Surrogate-model predictions

monoclinic MoO2(010) deposited on Rb2O(110) was studied in ML-estimated r²SCAN+rVV10 (remark: this method failed a lab check: work of separation), where its ideal work of separation (W_sep) equals 1.07 J/m2. Cu2GeTe3(010) deposited on tetragonal GeO2(100) was studied in ML-estimated r²SCAN+rVV10 (remark: this method failed a lab check: work of separation), where its ideal work of separation (W_sep) equals 0.38 J/m2. an Ir(111)/α-cristobalite-structured SiO2(101) stack was studied in ML-estimated r²SCAN+rVV10 (remark: this method failed a lab check: a work of adhesion's change between two substrates), where its separation work equals 0.42 J/m2. a Zn(0001)/HfSiO4(100) stack was studied in ML-estimated r²SCAN+rVV10 (remark: this method failed a lab check: a work of adhesion's change between two substrates), where its separation work equals 0.54 J/m2. a Ca(001)/NiSi2(110) stack was studied in ML-estimated r²SCAN+rVV10 (remark: this method has passed no lab check, and failed one on pairs that react), where its separation work equals 2.19 J/m2. Cd(0001) deposited on CaMg2Sb2(0001) was studied in ML-estimated r²SCAN+rVV10 (remark: this method failed a lab check: work of separation), where its ideal work of separation (W_sep) equals 0.73 J/m2. Within ML-estimated r²SCAN+rVV10, SrPd2(100) deposited on SiO2(001) (P41212) (remark: this method failed a lab check: work of separation) is found to have an ideal work of separation (W_sep) of 2.15 J/m2. Within ML-estimated r²SCAN+rVV10, Nb3Pt(111) deposited on LuMg(100) is found to have an ideal work of separation (W_sep) of 3.75 J/m2. Within ML-estimated r²SCAN+rVV10, InGaAs2(100) [zincblende (110)] deposited on Bi2O2Se(103) is found to have an ideal work of separation (W_sep) of 0.84 J/m2. Fm-3m Pt(111) on Pm-3n Mo3Ge(110) was studied in ML-estimated r²SCAN+rVV10, where its ideal work of separation (W_sep) equals 5.47 J/m2. Pm-3m AuZn(110) on R3c BiAlO3(11-20) was studied in ML-estimated r²SCAN+rVV10 (remark: this method failed a lab check: work of separation), where its ideal work of separation (W_sep) equals 1.39 J/m2. Within ML-estimated r²SCAN+rVV10, WN(10-10) deposited on NaBiO3(0001) (remark: this method failed a lab check: work of separation) is found to have an ideal work of separation (W_sep) of 0.37 J/m2.